Estimates, from a fitted model

Columns: ML-estimated enthalpy of formation [eV/atom]; ML-estimated volume per atom V₀ [Å³]
Cd2Th: -0.23 25.4
U3MnNiAg2O12: -2.5 13.17